Estimates, from a fitted model

Table. ML-estimated forbidden gap [electron-volts].
Sn0.9667Si0.0299Te | 0.25
BaSiAg2Se4 | 1.79
CeFeO3 | 1.72
Zn2InAgSe4 | 1.42
In0.47Ga0.53N | 1.88
CsI0.7Br0.3 | 6.07
BaTm2O4 | 5.14
K1.7Rb0.3PdCl4 | 1.86
KSmZnTe3 | 1.71
Li8TiSb4 | 0.66
Cu0.77Hg2.23InSe4 | 0.59
TiS2O6 | 3.15
As2Se2.85S0.15 | 1.86
Li2V4O11 | 2.02
Ba4Ge15O8 | 1.32
ZnIn2S3.3Se0.7 | 2.53